Machine-learning estimates for real and hypothetical materials

ML-r²SCAN run on film of crystalline Ti3MoN4 on amorphous ZrO2, with 4.5 O/nm² at the interface (remark: a learned potential made the glass) finished: unrelaxed work of separation = 4.7 J/m²